## Au2Te3S (P-1)
ML-r2SCAN+rVV10 results
heat of formation: 0.00 eV atom⁻¹